Output of a DFT surrogate for possibly hypothetical materials (not first-principles results).

When amorphous Sb48Ca37La15 oxide is calculated with ML-r²SCAN+rVV10 (remark: a learned potential made the glass), the Young's modulus is 76 GPa.
When a-Si25.5Mg10.2La3.5O49.2N11.5 is calculated with ML-r²SCAN+rVV10 (remark: a learned potential made the glass), the Young's modulus is 105 GPa.
When a-In24.7Si9.4Sn3.4O62.5 is calculated with ML-r²SCAN+rVV10 (remark: a learned potential made the glass), the Young's modulus is 98 GPa.
We ran ML-r²SCAN+rVV10 on amorphous Sn48In34Ga18 oxide (remark: a learned potential made the glass) and found that its Young's modulus is 121 GPa.
When a-Zr18.1Sr11.2Y5.8Al3.5O61.4 is calculated with ML-r²SCAN+rVV10 (remark: a learned potential made the glass), the Young's modulus is 98 GPa.
When iron-nickel-boron metallic glass (59 at.% Fe, 19 at.% Ni and 22 at.% B) is calculated with ML-r²SCAN (remark: a learned potential made the glass; the modulus is about 15% above a fully relaxed glass's), the Young's modulus is 170 GPa.
We ran ML-r²SCAN+rVV10 on a-In19.7La7.6Ge8Si2.7O62.1 (remark: a learned potential made the glass) and found that its Young's modulus is 89 GPa.
When cobalt-titanium-boron metallic glass (75 at.% Co, 14 at.% Ti and 11 at.% B) is calculated with ML-r²SCAN (remark: a learned potential made the glass; the modulus is about 15% above a fully relaxed glass's), the Young's modulus is 160 GPa.